GeS2 (I-42d), at 300 K / ML-r2SCAN+rVV10 / median phonon lifetime (heat-carrying modes) 16 ps
Ba3InBr3F6 (P1, No. 1), at 300 K / ML-r2SCAN / median phonon lifetime (heat-carrying modes) 7 ps
Ca16Mg7TiBi16 (P1, No. 1), at 300 K / ML-r2SCAN+rVV10 / median phonon lifetime (heat-carrying modes) 23 ps
HoSF (P63/mmc, No. 194), at 300 K / ML-r2SCAN / median phonon lifetime (heat-carrying modes) 11 ps
SrGe7P12 (R-3, No. 148), at 300 K / ML-r2SCAN+rVV10 / median phonon lifetime (heat-carrying modes) 2.2 ps
Ba5Te4S (Immm, No. 71), at 300 K / ML-r2SCAN+rVV10 / median phonon lifetime (heat-carrying modes) 15 ps
Na2S3O4 (Immm), at 300 K / ML-r2SCAN / median phonon lifetime (heat-carrying modes) 2.5 ps
Sr8Nb2SbTeN7 (C2/c), at 300 K / ML-r2SCAN / median phonon lifetime (heat-carrying modes) 10 ps
NaMg2GaTe4 (Pnma, No. 62), at 300 K / ML-r2SCAN+rVV10 / median phonon lifetime (heat-carrying modes) 12 ps
Sr2YSbO6 (P21/c), at 300 K / ML-r2SCAN / median phonon lifetime (heat-carrying modes) 9 ps
MgAl2O2F6 (P1, No. 1), at 300 K / ML-r2SCAN+U / median phonon lifetime (heat-carrying modes) 5 ps
SnC4O4 (I4/mcm, No. 140), at 300 K / ML-r2SCAN / median phonon lifetime (heat-carrying modes) 2.5 ps
SrMnTeO6 (P312), at 300 K / ML-r2SCAN+U / median phonon lifetime (heat-carrying modes) 12 ps
Cu2InBTe4 (I-4), at 300 K / ML-r2SCAN / median phonon lifetime (heat-carrying modes) 44 ps
KNaS (P4/nmm), at 300 K / ML-r2SCAN+rVV10 / median phonon lifetime (heat-carrying modes) 4 ps
Tc4Hg4WO20 (C2/c, No. 15), at 300 K / ML-r2SCAN+rVV10 / median phonon lifetime (heat-carrying modes) 7 ps
Cd2MgS3 (Pnma, No. 62), at 300 K / ML-r2SCAN+rVV10 / median phonon lifetime (heat-carrying modes) 53 ps
BiCa2BP2O10 (P21/m, No. 11), at 300 K / ML-r2SCAN+U / median phonon lifetime (heat-carrying modes) 7 ps
SrCaAg2P2 (P-3m1), at 300 K / ML-r2SCAN / median phonon lifetime (heat-carrying modes) 7 ps
GdIn3S6 (Imm2, No. 44), at 300 K / ML-r2SCAN / median phonon lifetime (heat-carrying modes) 12 ps
Ba4MgHf3O11 (C2/c), at 300 K / ML-r2SCAN / median phonon lifetime (heat-carrying modes) 8 ps
RaWO4 (I41/a, No. 88), at 300 K / ML-r2SCAN / median phonon lifetime (heat-carrying modes) 11 ps
YGa3N4 (P2/c, No. 13), at 300 K / ML-r2SCAN / median phonon lifetime (heat-carrying modes) 16 ps
CaSr4Te5 (Immm, No. 71), at 300 K / ML-r2SCAN+rVV10 / median phonon lifetime (heat-carrying modes) 19 ps